Machine-learning estimates, not calculations

ML-estimated HSE06 predicts that Sn on Si's site next to Sn on Si's site in α-quartz SiO2 (space group P3221) (remark: shallow levels aren't counted) has a transition level above valence band (0/-1) of 5.94 eV.
ML-estimated HSE06 predicts that a pair made of Be incorporated on the Mg sublattice and an interstitial F atom (Be(Mg)–F(i)) in rocksalt MgO (remark: shallow levels aren't counted) has a transition level above valence band (+1/0) of 0.9 eV.
ML-predicted HSE06 gives Sc on Hf's site next to Si on Hf's site in monoclinic HfO2 (space group P21/c) (remark: shallow levels aren't counted) a transition level above valence band (-2/-3) of 5.25 eV.
ML-predicted HSE06 predicts that a pair made of an interstitial Fe atom and an interstitial vanadium atom in diamond cubic Si (remark: shallow levels aren't counted) has a transition level above valence band (+1/0) of 0.89 eV.
ML-estimated HSE06 gives Au on Si's site next to Si on C's site in 4H-SiC (space group P63mc) (remark: shallow levels aren't counted) a transition level above valence band (-1/-2) of 2.34 eV.
estimated HSE06 predicts that Br on O's site next to Sc on In's site in bixbyite In2O3 (space group Ia-3) (remark: shallow levels aren't counted) has a transition level above valence band (+3/+1) of 0.46 eV.
ML-predicted HSE06 predicts that a pair made of an interstitial Li atom and an interstitial Ni atom (Li(i)–Ni(i)) in hexagonal GeO2 (remark: shallow levels aren't counted) has a transition level above valence band (+1/-1) of 4.83 eV.
ML-predicted HSE06 gives Be on Zn's site next to Nb on Zn's site in wurtzite ZnO (space group P63mc) (remark: shallow levels aren't counted) a transition level above valence band (+2/+1) of 2.06 eV.
estimated HSE06 predicts that a pair made of P incorporated on the N sublattice and W incorporated on the B sublattice (P(N)–W(B)) in BN (space group F-43m, #216) (remark: shallow levels aren't counted) has a transition level above valence band (0/-1) of 4.89 eV.
ML-HSE06 predicts that a pair made of O incorporated on the N sublattice and a Ga interstitial (O(N)–Ga(i)) in wurtzite GaN (remark: shallow levels aren't counted) has a transition level above valence band (+4/+2) of 1.2 eV.
ML-HSE06 predicts that a pair made of Cu incorporated on the W sublattice and Ga incorporated on the W sublattice (Cu(W)–Ga(W)) in 2H-WS2 (space group P6_3/mmc, #194) (remark: shallow levels aren't counted) has a transition level above valence band (-1/-2) of 0.61 eV.
ML-HSE06 gives a pair made of Sn incorporated on the Si sublattice and Sr incorporated on the Si sublattice (Sn(Si)–Sr(Si)) in β-Si3N4 (remark: shallow levels aren't counted) a transition level above valence band (0/-1) of 1.75 eV.